ML estimates for possibly hypothetical materials.

compound	theory	remark	n-type Schottky barrier height [eV]
Nb3Te on AlGaN2(10-10)	ML-r2SCAN with HSE06 band edges	this method failed a lab check	1.70
RhSb on an AlN (10$\bar{1}$0) substrate	ML-r2SCAN with HSE06 band edges	this method failed a lab check	3.06